monolayer MoSi2N4 on Cu(111) | ML-r2SCAN+rVV10 with HSE06 band edges (remark: this method failed a lab check) | electron barrier: 0.60 eV
Ba2Au5Ge2 (P4/mmm) | ML-DFT (r2SCAN) | plasma frequency: 4.37 eV
B2O3-CaO glass (41.3 mol% CaO, balance B2O3) | ML-r2SCAN with HSE06's shift (remark: a learned potential made the glass; this method failed a lab check) | predicted Tauc gap: 7.00 eV
ThAgPO (P4/nmm) | ML-DFT (r2SCAN) | static dielectric constant: 39.1
In0.25Ga0.75As0.1875P0.8125/Al0.125Ga0.875As0.75Sb0.25 on In0.125Ga0.875As(001) | ML-HSE06 + spin-orbit coupling (remark: this method failed a lab check) | electron barrier from the first layer into the second: -0.08 eV
LaNbO4 (Pnc2) | ML-DFT (r2SCAN) | shear modulus: 49 GPa
B3AsO6 (P212121) | ML-r2SCAN+rVV10 | formation energy: -2.21 eV/atom
calcium titanate (001) with a vanadium(110) overlayer | ML-r2SCAN+rVV10 with HSE06 band edges | electron barrier: -0.03 eV
Nb3S (Pm-3n), vacancy-mediated niobium self-diffusion, path: the easiest | ML-r2SCAN on a learned potential's paths | migration barrier: 1.43 eV
ZrRhTi3Ge (I4/mmm) | ML-r2SCAN, from the Fermi surface | mean plasma frequency: 2.78 eV
pentatitanium trisilicide (0001) (P63/mcm)/magnesium aluminate (110) (Fd-3m) junction, fit 2 | ML-r2SCAN+rVV10 (remark: this method failed a lab check) | work of separation: 2.09 J/m²
Bi-II, single strontium impurity atom | ML-r2SCAN+rVV10 | heat of solution from its element: -1.65 eV
Y2Ge3N4 (P2221) | ML-DFT (r2SCAN) | shear modulus: 66 GPa
K2Pt(CCo)4Cl2 (P21/c) | ML-DFT (r2SCAN) | bulk modulus: 65 GPa
Ca0.5Pb0.5SnO3–CaZr0.75Ti0.25O3 heterointerface, coherently strained to (001)-oriented BaTiO3 | an ML model of a dielectric-dependent hybrid + spin-orbit coupling (remark: this method failed a lab check) | hole barrier from the first layer into the second: 1.07 eV
P2O5-B2O3-La2O3 glass (43 mol% B2O3 and 13 mol% La2O3, balance P2O5) | ML-r2SCAN+rVV10 (remark: a learned potential made the glass) | formation energy: -2.65 eV/atom